Estimated by a model fitted to DFT

wurtzite AlN (P63mc), Ta on Al's site next to interstitial Be; ML-DFT-HSE06 (remark: shallow levels aren't counted); (+1/0) donor level above the valence band: 4.26 eV
HfO2 (Pca21), Al on Hf's site next to interstitial Hf; ML-DFT-HSE06 (remark: shallow levels aren't counted); (+1/0) donor level below the conduction band: 1.17 eV
A-type La2O3, N_O-N_O complex; ML-estimated DFT-HSE06; binding energy of the complex (n-type limit, E_F = E_c, positive = bound): -0.15 eV
monoclinic HfZrO4 (Pc, No. 7), Cd_Hf-Mg_Zr complex, ordered alloy; estimated DFT-HSE06; binding energy of the complex (Cd_Hf^-1 + Mg_Zr^0 ⇌ (Cd_Hf-Mg_Zr)^-1, positive = bound): 1.04 eV